Machine-learning estimates, not calculations

## YGe3 (010)/Sr3Sn2O7 (100) junction
ML-predicted r2SCAN+rVV10 results
remark: this method failed a lab check: work of separation
interfacial work of separation: 2.09 J m-2

## Sm (0001)/Co2Si (001) junction
ML-predicted r2SCAN+rVV10 results
interfacial work of separation: 3.68 J m-2

## LaSe (100)/Ti5Si4 (001) junction
ML-predicted r2SCAN+rVV10 results
interfacial work of separation: 1.63 J m-2

## Bi2S3 (100)/InGaSb2 (100) [zincblende (110)] junction
ML-predicted r2SCAN+rVV10 results
interfacial work of separation: 0.34 J m-2

## NiSb (10-10)/BiGaO3 (100) junction
ML-predicted r2SCAN+rVV10 results
remark: this method failed a lab check: work of separation
interfacial work of separation: 0.66 J m-2

## P63/mmc Na3As(10-10) on P21/m HfS3(001)
ML-predicted r2SCAN+rVV10 results
interfacial work of separation: 0.37 J m-2

## P-3m1 Mg3Nb6O11(0001) on P63/mmc K3Sb(10-10)
ML-predicted r2SCAN+rVV10 results
interfacial work of separation: 1.09 J m-2

## TaSi2 (0001)/Te2O5 (100) junction
ML-predicted r2SCAN+rVV10 results
remark: this method failed a lab check: work of separation
interfacial work of separation: 3.16 J m-2